Predictions of a model fitted to DFT for materials that may not exist (not calculations):

Formula; Space group; System; Theory; Remark; Result
RbSbTe2; P-1, No. 2; -; ML-r2SCAN and r2SCAN+rVV10; -; static dielectric constant κ 19
Ti5Ga3; P6_3/mcm, No. 193; single Ga ↔ Ti site swap, charge: 0; ML-r2SCAN; -; defect formation energy E_form of a closely spaced antisite pair 2.0 eV
KLiTa4Te3; Cmcm, No. 63; -; ML-r2SCAN; -; modulus of elasticity in shear 18 GPa
C10H4I2O3; P-1, No. 2; -; ML-r2SCAN; -; E_form -0.1 eV/atom
amorphous SiO2/HfO2 with an oxide layer of 75% Ta and 25% W; -; -; ML-r2SCAN; "a learned potential made the glass; this method failed a lab check; the HfO2 is largely crystalline"; threshold voltage shift -0.23 V
LuAsO4; P2_1/c, No. 14; at 300 K; ML-r2SCAN; -; κL (isotopically pure) 3.1 W m⁻¹ K⁻¹
LiAgO; P2_1/c, No. 14; neutral oxygen vacancy defect, O-rich; ML-r2SCAN; -; E_form 2.9 eV
Y5InSb2O13; I-4m2; -; ML-r2SCAN; -; modulus of elasticity in shear 63 GPa
MgZrO3; R3c; interstitial H; an ML model of the study of a defect (r2SCAN, against HSE06's band edges); further charges may be stable; defect formation enthalpy at mid-gap EF under the growth conditions most favourable to the defect 0.9 eV
HfCo2Ga5; I4/mmm; (110) surface; ML-RPBE; -; RPBE ΔE_ads(*H) -0.3 eV
ScSi2(10-11) surface; P6/mmm, No. 191; -; ML-RPBE; -; *OH adsorption energy ΔE from RPBE -0.7 eV
BaZr2Ir3PtAl2; P4/nmm, No. 129; -; ML-r2SCAN; -; estimated energy gap 0.0 eV